# A fitted model's guesses for known or invented materials

Calculations on amorphous B–Nb–Hf–O (19.5 at.% B, 10.1 at.% Nb, 5.2 at.% Hf and 65.1 at.% O) with ML-r²SCAN+rVV10 (remark: a learned potential made the glass) yield a density of 3.9 g/cm³.
With ML-r²SCAN+rVV10, we obtain for amorphous Zn–Ga–Sn–O (27.3 at.% Zn, 9.7 at.% Ga, 7 at.% Sn and 55.9 at.% O) (remark: a learned potential made the glass) a density of 5.7 g/cm³.
Calculations on amorphous TiBaCo (atomic ratio Ti:Ba:Co = 86:8:6) with ML-r2SCAN (remark: a learned potential made the glass) yield a density of 4.7 g/cm³.
Calculations on Fe₆₁Co₂₁Zr₉B₉ metallic glass with ML-r2SCAN (remark: a learned potential made the glass) yield a density of 7.6 g/cm³.